These calculated values have been blurred a little, so none is exact

[approximate DFT-HSE06] monoclinic HfO2 (P21/c), C on O's site next to Sr on Hf's site: transition level (3-/4-) above Ev = 4.19 eV
[approximate DFT-HSE06] 4H-carborundum, migration of the Ca interstitial, q=+2: barrier to migration along the (0 0 1) plane = 2.68 eV